Estimated by a model fitted to DFT

zinc-blende GaP, single N atom replacing P in the first coordination shell of Ba on the Ga sublattice | ML-estimated HSE06 (remark: shallow levels aren't counted) | transition level below conduction band (0/-1): 1.69 eV
bulk hexagonal BN, Be_B-P_B pair | surrogate HSE06 | binding energy (positive if they attract) (between neutral defects): 3.74 eV